Compound	Method	VBO (film relative to the substrate) [eV]
Bi₂OS₂(001) [P4/nmm]/Bi₂O₃(101̄) [P2₁/c]	ML-r²SCAN+rVV10 with HSE06 band edges	0.60